Properties predicted by machine learning for real and hypothetical materials (not simulated directly):

Q: What does ML-r²SCAN give for a neutral missing nitrogen atom in Ta<sub>4</sub>N<sub>3</sub> (space group I4/mmm, No. 139) (nitrogen chemical potential at its upper limit)?
A: The change of net moment is 0.00 μB.

Q: What does ML-r²SCAN give for a neutral missing tungsten atom in WCoB<sub>3</sub> (space group Cmcm, No. 63) (tungsten chemical potential at its upper limit)?
A: The change of net moment is -0.01 μB.

Q: What does ML-r²SCAN give for a neutral missing oxygen atom in Sr<sub>2</sub>Ta<sub>15</sub>O<sub>32</sub> (space group R-3, No. 148) (oxygen chemical potential at its upper limit)?
A: The change of net moment is 0.00 μB.

Q: What does ML-r2SCAN+rVV10 give for a neutral Fe vacancy in Cu2ErFeTe4 (space group I-42m) (Fe-rich) (remark: 4f moments left out)?
A: The change of net moment is 3.53 μB.

Q: What does ML-r2SCAN+rVV10 give for a neutral missing selenium atom in selenium(IV) fluoride (space group I4/mmm, No. 139) (selenium chemical potential at its upper limit)?
A: The change of net moment is 0.29 μB.

Task: estimate the ML-r²SCAN result for a neutral missing nickel atom in MgZnNiRh (space group P4/mmm, No. 123) (nickel chemical potential at its upper limit).
Answer: change of net moment -0.01 μB

Q: What does ML-r2SCAN+rVV10 give for a neutral Se vacancy in AgHg2LaSe4 (space group I-42m) (Se-rich)?
A: The change of net moment is 0.00 μB.

Task: estimate the ML-r²SCAN result for a neutral Pd vacancy in NbPdGa (space group P63/mmc) (Pd-rich).
Answer: change of net moment 0.00 μB

Q: What does ML-r²SCAN give for a neutral missing oxygen atom in silicon(IV) oxide (space group I-42d, No. 122) (oxygen chemical potential at its upper limit)?
A: The change of net moment is 0.00 μB.

Q: What does ML-r²SCAN give for a neutral missing platinum atom in PtZn<sub>13</sub> (space group C2/m, No. 12) (platinum chemical potential at its upper limit)?
A: The change of net moment is 0.00 μB.

Task: estimate the ML-r²SCAN result for a neutral missing titanium atom in Ti<sub>3</sub>Si<sub>2</sub>Sn<sub>5</sub>O<sub>20</sub> (space group P-1, No. 2) (titanium chemical potential at its upper limit).
Answer: change of net moment 0.07 μB

Task: estimate the ML-r2SCAN+U result for a neutral missing silicon atom in WSiCl<sub>6</sub> (space group R-3, No. 148) (silicon chemical potential at its upper limit).
Answer: change of net moment -0.36 μB

Q: What does ML-r²SCAN give for a neutral missing iridium atom in MnIrTeO<sub>6</sub> (space group P-31c, No. 163) (iridium chemical potential at its upper limit)?
A: The change of net moment is -1.55 μB.

Q: What does ML-r2SCAN+U give for a neutral V vacancy in Ba8V7O22 (space group C2/m) (V-rich)?
A: The change of net moment is -5.18 μB.

Q: What does ML-r²SCAN give for a neutral Sb vacancy in Ba2Sb2O5 (space group P21/c) (Sb-rich)?
A: The change of net moment is 1.00 μB.

Q: What does ML-r²SCAN give for a neutral Mo vacancy in Mo4ON3 (space group Pm-3m) (Mo-rich)?
A: The change of net moment is -0.01 μB.

Q: What does ML-r2SCAN+rVV10 give for a neutral O vacancy in Al5Sb2O3 (space group P-1) (O-rich)?
A: The change of net moment is 0.01 μB.

Q: What does ML-r²SCAN give for a neutral missing nitrogen atom in TaGeN (space group P4/nmm, No. 129) (nitrogen chemical potential at its upper limit)?
A: The change of net moment is -0.01 μB.

Q: What does ML-r²SCAN give for a neutral missing lanthanum atom in CaLaCuMnO<sub>6</sub> (space group Pc, No. 7) (lanthanum chemical potential at its upper limit)?
A: The change of net moment is -0.62 μB.

Task: estimate the ML-r²SCAN result for a neutral missing silver atom in AgO<sub>2</sub> (space group I4/mcm, No. 140) (silver chemical potential at its upper limit).
Answer: change of net moment -0.01 μB

Task: estimate the ML-r²SCAN result for a neutral missing oxygen atom in MnSnO<sub>4</sub> (space group P1, No. 1) (oxygen chemical potential at its upper limit).
Answer: change of net moment 0.35 μB

Q: What does ML-r²SCAN give for a neutral P vacancy in Pd4P3 (space group Cmcm) (P-rich)?
A: The change of net moment is -0.01 μB.

Q: What does ML-r²SCAN give for a neutral missing nickel atom in ScNi<sub>3</sub>B<sub>2</sub> (space group P6<sub>4</sub>22, No. 181) (nickel chemical potential at its upper limit)?
A: The change of net moment is 0.00 μB.

Task: estimate the ML-r²SCAN result for a neutral Ba vacancy in BaIrAgSn2 (space group P4/nmm) (Ba-rich).
Answer: change of net moment -0.01 μB